Estimates for ideal, clean interfaces

compound  theory  remark  ideal work of separation [J/m²]
Pnnm Pd2B(010) on C2/m TaSb2(001)  estimated r2SCAN+rVV10  -  2.9
Fm-3m Cu(111) on I4/mcm KInTe2(100)  estimated r2SCAN+rVV10  this method failed a lab check: work of separation  0.8
Fm-3m Co2FeAl(110) on Pnma SrRuO3(100)  estimated r2SCAN+rVV10  -  2.5
P63/mcm Zr5Al3C(0001) on R-3m GaGeTe(0001)  estimated r2SCAN+rVV10  this method failed a lab check: work of separation  1.5
PdHg (101)/PtSn₂ (110) interface  estimated r2SCAN+rVV10  -  1.7
MoP (0001)/cubic GaN (111)A interface  estimated r2SCAN+rVV10  this method failed a lab check: work of separation  4.8
Bi (0001)/PtIn₂ (111) interface  estimated r2SCAN+rVV10  -  0.9
I4/mmm VNi3(001) on Fm-3m SrS(100)  estimated r2SCAN+rVV10  this method failed a lab check: work of separation  1.2
CuPd(110) on B-ended MgB2(0001) (aluminium diboride structure)  estimated r2SCAN+rVV10  this method has passed no lab check, and failed one on pairs that react  4.1
Ce(111) on TaC(110) (rock salt structure)  estimated r2SCAN+rVV10  this method has passed no lab check, and failed one on pairs that react  4.5
Ni₂Ge (001)/ferroelectric orthorhombic ZrO₂ (100) interface  estimated r2SCAN+rVV10  this method failed a lab check: work of separation  1.5
Pb (111)/RuB₂ (210) (ruthenium diboride type) interface  estimated r2SCAN+rVV10  this method has passed no lab check, and failed one on pairs that react  1.6
Ti₃Al (0001)/NaBr (110) interface  estimated r2SCAN+rVV10  this method failed a lab check: work of separation  0.8
TiSi₂ (111) [Fddd]/Ca₂Si (001) interface  estimated r2SCAN+rVV10  this method failed a lab check: work of separation  1.6
CdO (100)/BaS (100) interface  estimated r2SCAN+rVV10  -  0.7
InAs (110)/ZnSnSb₂ (110) interface  estimated r2SCAN+rVV10  -  1.3
Nb₄N₅ (100)/Ir (111) interface  estimated r2SCAN+rVV10  -  3.2
Pb (001)/PtSi (111) (MnP type) interface  estimated r2SCAN+rVV10  this method has passed no lab check, and failed one on pairs that react  1.4
Ba (110)/C-terminated Ti₃AlC (001) (antiperovskite type) interface  estimated r2SCAN+rVV10  this method has passed no lab check, and failed one on pairs that react  1.5
Os (0001)/HfO₂ (111) (baddeleyite structure) interface  estimated r2SCAN+rVV10  this method failed a lab check: a work of adhesion's change between two substrates  1.5
Ta (110)/Pb₂O₃ (100) interface  estimated r2SCAN+rVV10  this method failed a lab check: work of separation  3.7
Fm-3m NiSi2(110) on F-43m InSb(110)  estimated r2SCAN+rVV10  this method failed a lab check: work of separation  0.9
F-43m BP(110) on Pnma BaCO3(001)  estimated r2SCAN+rVV10  -  0.3
Pt₂Si (100)/Ca₃Ti₂O₇ (100) interface  estimated r2SCAN+rVV10  this method failed a lab check: work of separation  1.4